Output of a DFT surrogate for real and hypothetical materials (not calculations)

Calculations on the hexagonal TaS2(0001)/rhombohedral NaYS2(10-14) contact with ML-r2SCAN+rVV10 with HSE06 band edges (remark: this method failed a lab check) yield a p-type barrier height of 0.37 eV.
Calculations on NbSb3(PO4)6 in R3 with ML-r²SCAN yield an ab-plane effective electron mass of 1.78 m₀.
Calculations on ScMn2B2 in I4/mmm with ML-r²SCAN yield a ρλ of 15.2 ×10⁻¹⁶ Ω m².
With ML-r²SCAN, we obtain for Ag4Hg6As9Pd2Cl11 in C2/c a polaron-renormalized hole effective mass of 1.66 m₀.
With ML-r2SCAN with HSE06 band edges, we obtain for Si(110) covered by FeSn, with Pt segregation (remark: this method failed a lab check) a p-type barrier height of 0.54 eV.
Calculations on YCu4Te in F-43m with ML-r²SCAN yield a V/N of 16.4 Å³ per atom.
Calculations on AcO2 in P1 with ML-r2SCAN shifted to the HSE06 gap yield a long-wavelength limit of the optical refractive index n∞ of 1.90.
With ML-r²SCAN, we obtain for La4CoSn8 in Pmm2 an elastic modulus of 84 GPa.